{"formula": "Nb2PtSb6", "sg": "C2/m", "case": "(20-1) surface", "xc": "ML-r2SCAN+rVV10", "E_vac − E_F [eV]": 4.72}
{"formula": "(101) Fe12AgP6Ir surface", "sg": "Pnma", "xc": "ML-r2SCAN", "E_vac − E_F [eV]": 4.44}
{"formula": "(100) PuGa2 surface", "sg": "Fd-3m", "xc": "ML-r2SCAN", "E_vac − E_F [eV]": 3.36}
{"formula": "(0001) ScTa2Co9 surface", "sg": "R-3m", "xc": "ML-r2SCAN", "E_vac − E_F [eV]": 4.02}